{"compound": "orthorhombic LaMg2N7Sr4W", "space_group": "Pna2_1, #33", "method": "ML-HSE06 hybrid DFT", "electronic contribution to the polarizability [Å³ per formula unit]": 33.3}